Machine-learning estimates, not calculations

According to ML-estimated HSE06, one Li atom in an interstitial position next to Ni substituting for Hf in monoclinic HfO2 has a defect-pair binding energy for Ni_Hf(-2) + Li_i(+1) → Ni_Hf–Li_i(-1) of 1.27 eV. According to ML-HSE06, the nearest-neighbour configuration of the O_Si substitutional defect and substitutional N on the Si site in SiGe, ordered as zinc blende (the real alloy is random) has a binding energy with the Fermi level at mid-gap of 0.92 eV. According to ML-predicted HSE06, substitutional Mo on the W site as a nearest neighbour of one B atom in place of a host W atom in 2H-WSe2 has a neutral-state association energy of 0.02 eV. According to estimated HSE06, a complex of C substituting for Ga and the As-on-Ga substitution at nearest-neighbour separation in alpha-GaN has a binding energy, neutral complex from neutral partners of 1.33 eV. According to surrogate HSE06, a single C interstitial and a single Na interstitial on neighbouring sites in HfZrO4 in Pc (an ordered alloy) has a binding energy of the -2 complex of 0.6 eV. According to ML-HSE06, the Nb_Si-Se_O pair in Si2N2O in Cmc21 has a binding energy at E_F = the valence band's top of -0.14 eV. According to estimated HSE06, C substituting for Si and Ca at a site normally held by Si on neighbouring sites in α-quartz SiO2 has a binding energy (positive if they attract) (between neutral defects) of 1.72 eV. According to ML-predicted HSE06, substitutional Zr on the In site and the Ca-on-In substitution on neighbouring sites in bixbyite In2O3 has a pair binding energy (Ca_In(-1) + Zr_In(+1) → Ca_In–Zr_In(0)) of 0.54 eV. According to ML-HSE06, Mo replacing an Al atom paired with the Al vacancy in wurtzite AlN has a binding energy (positive if they attract) (Mo_Al(+3) + v_Al(0) → Mo_Al–v_Al(+3)) of 0.53 eV. At the ML-predicted HSE06 level, C on Zr's site next to Ge on Zr's site in monoclinic ZrO2 shows a complex binding energy for total charge -4 of 0.32 eV. At the ML-estimated HSE06 level, a V_O vacancy beside Li replacing an Al atom in α-Al2O3 shows a stabilization energy of the pair in Li_Al(-2) + v_O(0) → Li_Al–v_O(-2) of 0.24 eV. According to ML-estimated HSE06, a nickel atom at an interstitial site beside lithium replacing a gallium atom in zinc-blende GaSb has a complex binding energy with E_F at the valence band's top of 0.49 eV. At the estimated HSE06 level, the nearest-neighbour pair of Hf at a site normally held by Ga and substitutional Hf on the Ga site in β-Ga2O3 shows a fixed-charge binding energy for Hf_Ga(+1) + Hf_Ga(+1) → Hf_Ga–Hf_Ga(+2) of -0.32 eV. According to ML-HSE06, the Ag_Cd-Mo_Cd complex in zinc-blende CdTe in F-43m has a binding energy (attraction positive) for Ag_Cd(0) + Mo_Cd(+1) → Ag_Cd–Mo_Cd(+1) of 0.22 eV. At the surrogate HSE06 level, a nearest-neighbor pair of a Zn_Mg substitution and Cd replacing a Mg atom in MgO in Fm-3m shows a binding energy evaluated at mid-gap of 0.09 eV. According to ML-estimated HSE06, a single O atom replacing C as a nearest neighbour of the Ga-on-C substitution in 4H-SiC has an association energy for Ga_C(-1) + O_C(+1) → Ga_C–O_C(0) of 1.14 eV. According to surrogate HSE06, P substituting for Si immediately neighbouring interstitial C in silicon has an association energy for P_Si(+1) + C_i(0) → P_Si–C_i(+1) of 0.42 eV. According to surrogate HSE06, a nearest-neighbor pair of a copper interstitial and a C_As substitution in zinc-blende GaAs has a binding energy, neutral complex from neutral partners of 1.88 eV. At the estimated HSE06 level, interstitial Ni adjacent to C at a site normally held by As in zinc-blende AlAs in F-43m shows a binding energy associated with C_As(-1) + Ni_i(+1) → C_As–Ni_i(0) of 0.66 eV. At the estimated HSE06 level, B on Ga's site next to Cd on Ga's site in cubic GaP shows a binding energy associated with B_Ga(0) + Cd_Ga(-1) → B_Ga–Cd_Ga(-1) of 0.13 eV. At the ML-estimated HSE06 level, a single Zn atom replacing In and Al on the In sublattice side by side in CuAu-type InGaAs2 (an ordered alloy) shows a pair binding energy for a Fermi level at mid-gap of -0.04 eV. According to ML-predicted HSE06, a nearest-neighbor pair of interstitial iron and titanium at a carbon site in C in Fd-3m has a pair binding energy for a Fermi level at mid-gap of 0.96 eV. At the ML-HSE06 level, S on the O site beside a Ca_Ge substitution in rutile GeO2 shows a complex binding energy with E_F at the valence band's top of 4.16 eV. According to ML-HSE06, Ta on Si's site next to interstitial Mn in β-Si3N4 has an energy lowering upon pairing, Ta_Si(0) + Mn_i(0) → Ta_Si–Mn_i(0) of 1.32 eV. According to ML-predicted HSE06, Li on La's site next to Si on La's site in hexagonal La2O3 has a binding energy (attraction positive) for Li_La(0) + Si_La(+1) → Li_La–Si_La(+1) of 0.62 eV. At the surrogate HSE06 level, the Li_B-N_B complex in h-BN in P63/mmc shows a binding energy (positive if they attract) (between neutral defects) of 3.37 eV.